Estimated by a model fitted to DFT

At the ML-predicted r2SCAN+rVV10 level, P63/mmc Ti2GaC(0001) on C2/c SrAl4O7(100) (remark: this method failed a lab check: work of separation) shows a work of separation W<sub>sep</sub> of 2.2 J/m2.